# Properties predicted by machine learning for possibly hypothetical materials

Calculations on DyAgSe2 (114) in I4_1md (from the bulk band edges) with ML-HSE06 (remark: 4f levels left out) yield an ionization energy of 5.23 eV.
With ML-r2SCAN, we obtain for TbCuB2Te2Se4 (112) in Pbcn (from the bulk band edges) (remark: 4f levels left out) an ionization energy of 5.31 eV.